Machine-learning estimates, not calculations

At the ML-predicted r²SCAN+rVV10 level, the cubic Cu<sub>2</sub>O(110)/tetragonal Ba<sub>2</sub>ZrO<sub>4</sub>(001) interface shows a work of separation (WoS) of 1.67 J m-2.
According to ML-predicted r²SCAN+rVV10, the trigonal Ta<sub>2</sub>C(01-11)/tetragonal Mo<sub>5</sub>Si<sub>3</sub>(101) interface has a work of separation (WoS) of 4.66 J m-2.
According to ML-predicted r²SCAN+rVV10, the tetragonal Sn(110)/tetragonal NbIr(110) interface has a work of separation (WoS) of 3.14 J m-2.
According to ML-predicted r²SCAN+rVV10, the orthorhombic AlInN<sub>2</sub>(100) [wurtzite (11-20)]/cubic Cu<sub>2</sub>O(111) interface has a work of separation (WoS) of 1.85 J m-2.
At the ML-predicted r²SCAN+rVV10 level, the orthorhombic Ni<sub>2</sub>Si(001)/cubic Au(111) interface shows a work of separation (WoS) of 2.82 J m-2.
At the ML-predicted r²SCAN+rVV10 level, the trigonal HfTe<sub>2</sub>(0001)/monoclinic Nb<sub>6</sub>C<sub>5</sub>(021) interface shows a work of separation (WoS) of 1.14 J m-2.
At the ML-predicted r²SCAN+rVV10 level, In(101) on top of Y-terminated YB<sub>2</sub>(11−21) (aluminium diboride type) (remark: this method has passed no lab check, and failed one on pairs that react) shows an interfacial cleavage energy of 1.82 J m-2.
At the ML-predicted r²SCAN+rVV10 level, the orthorhombic TlF<sub>3</sub>(010)/hexagonal ZnO(10-10) interface shows a work of separation (WoS) of 0.98 J m-2.
At the ML-predicted r²SCAN+rVV10 level, the cubic Li<sub>2</sub>O(111)/monoclinic AlNbO<sub>4</sub>(001) interface shows a work of separation (WoS) of 0.93 J m-2.
At the ML-predicted r²SCAN+rVV10 level, the orthorhombic ZrPtGe(001)/cubic V<sub>3</sub>Si(100) interface shows a work of separation (WoS) of 3.88 J m-2.
According to ML-predicted r²SCAN+rVV10, the cubic LaCd(111)/hexagonal Nb<sub>2</sub>GaC(0001) interface has a work of separation (WoS) of 2.87 J m-2.
At the ML-predicted r²SCAN+rVV10 level, Rh(111) on KMgF3(110) (cubic perovskite structure) (remark: this method failed a lab check: a work of adhesion's change between two substrates) shows an interfacial cleavage energy of 0.54 J m-2.
According to ML-predicted r²SCAN+rVV10, I4/mmm ZrH2(101) on Pnma PdGe(011) has a work of separation (WoS) of 2.21 J m-2.
At the ML-predicted r²SCAN+rVV10 level, the orthorhombic SrNbO<sub>3</sub>(101)/orthorhombic YGe<sub>3</sub>(010) interface shows a work of separation (WoS) of 3.07 J m-2.
According to ML-predicted r²SCAN+rVV10, the cubic YSb(100)/tetragonal BPO<sub>4</sub>(100) interface (remark: this method failed a lab check: work of separation) has a work of separation (WoS) of 0.52 J m-2.
According to ML-predicted r²SCAN+rVV10, the monoclinic ScTaO<sub>4</sub>(110)/orthorhombic Na<sub>2</sub>S<sub>5</sub>(001) interface has a work of separation (WoS) of 0.61 J m-2.
At the ML-predicted r²SCAN+rVV10 level, the tetragonal TaRu(101)/cubic Rh(111) interface shows a work of separation (WoS) of 5.86 J m-2.
According to ML-predicted r²SCAN+rVV10, the cubic Li(110)/cubic Pt(100) interface has a work of separation (WoS) of 4.2 J m-2.
At the ML-predicted r²SCAN+rVV10 level, the tetragonal ZrS(001)/cubic SrS(100) interface (remark: this method failed a lab check: work of separation) shows a work of separation (WoS) of 0.39 J m-2.
According to ML-predicted r²SCAN+rVV10, the cubic TiN(100)/cubic ScAl<sub>3</sub>(111) interface has a work of separation (WoS) of 1.59 J m-2.
At the ML-predicted r²SCAN+rVV10 level, the TaN(10-11) (P-62m)/cubic LuMg(100) interface shows a work of separation (WoS) of 3.49 J m-2.
At the ML-predicted r²SCAN+rVV10 level, the cubic Pd<sub>16</sub>S<sub>7</sub>(110)/tetragonal TaRu(101) interface shows a work of separation (WoS) of 3.94 J m-2.
At the ML-predicted r²SCAN+rVV10 level, Pnma Li3PO4(100) on R-3m NaRhO2(10-14) shows a work of separation (WoS) of 0.88 J m-2.
According to ML-predicted r²SCAN+rVV10, Ca(111) on top of N-terminated TaN(10−12) (tungsten carbide structure) (remark: this method has passed no lab check, and failed one on pairs that react) has an interfacial cleavage energy of 2.7 J m-2.
At the ML-predicted r²SCAN+rVV10 level, the tetragonal AgAlS<sub>2</sub>(101)/cubic BaSnO<sub>3</sub>(100) interface shows a work of separation (WoS) of 1.48 J m-2.
At the ML-predicted r²SCAN+rVV10 level, the hexagonal Ta<sub>2</sub>GaC(0001)/cubic CdTe(100) interface (remark: this method failed a lab check: work of separation) shows a work of separation (WoS) of 2.12 J m-2.
At the ML-predicted r²SCAN+rVV10 level, the hexagonal Hf<sub>5</sub>Ge<sub>3</sub>(10-10)/cubic K<sub>2</sub>SiF<sub>6</sub>(110) interface (remark: this method failed a lab check: work of separation) shows a work of separation (WoS) of 0.9 J m-2.
At the ML-predicted r²SCAN+rVV10 level, the cubic Cs<sub>2</sub>PbCl<sub>6</sub>(110)/cubic ZrCoBi(110) interface shows a work of separation (WoS) of 1.86 J m-2.
At the ML-predicted r²SCAN+rVV10 level, the orthorhombic SrSi<sub>6</sub>N<sub>8</sub>(100)/tetragonal MgTa<sub>2</sub>O<sub>6</sub>(100) interface shows a work of separation (WoS) of 2.52 J m-2.
At the ML-predicted r²SCAN+rVV10 level, the rhombohedral ZnPtF<sub>6</sub>(01-12)/cubic K<sub>3</sub>OI(110) interface shows a work of separation (WoS) of 0.94 J m-2.
According to ML-predicted r²SCAN+rVV10, the cubic PdCu<sub>3</sub>(100)/cubic Pt(111) interface has a work of separation (WoS) of 4.06 J m-2.
At the ML-predicted r²SCAN+rVV10 level, the orthorhombic ScGe<sub>2</sub>(010)/tetragonal Mo<sub>3</sub>B<sub>2</sub>(100) interface shows a work of separation (WoS) of 4.1 J m-2.